1. Hf3In3NiPt2 in I4mm: ML-r2SCAN interband contribution to ε_2 at 0.5 eV 14.8
2. SrNi5Ge2 in Imm2: ML-r2SCAN interband contribution to ε_2 at 0.5 eV 76